holmium nickel borocarbide (HoNi2B2C) (I4/mmm, No. 139) / ML-DFT (r2SCAN) / bulk modulus 200 GPa
ML WSe$_2$ contacted by CuZn (110) / ML-r2SCAN+rVV10 / unrelaxed work of separation 0.56 J/m²
Fe (110) on top of BaO (110) / ML-r2SCAN+rVV10 (remark: this method failed a lab check) / work of separation 1.53 J/m²
Ge$_{25.5}$Mg$_{9.3}$Ti$_{3.9}$O$_{48.5}$N$_{12.9}$ glass / ML-hybrid DFT (HSE06) (remark: a learned potential made the glass) / estimated gap with tail states 3.61 eV